| Crystal | Method | n-type barrier height [eV] |
|---|---|---|
| LaScO3(010) (orthorhombic perovskite structure)/Au(111) interface | ML-r²SCAN+rVV10 with HSE06 band edges | 3.99 |